Estimates for ideal, clean interfaces

When Pmmn TaNi3(010) on R-3m Pt2Te3(0001) is calculated with ML-estimated r2SCAN+rVV10, the W<sub>sep</sub> is 2.24 J m-2.